Rough figures, taken from calculations and perturbed at random

m-HfO2, lithium interstitial beside tin substituting for hafnium by approximate HSE06 → (+1/-1) level measured from the valence band maximum 4.76 eV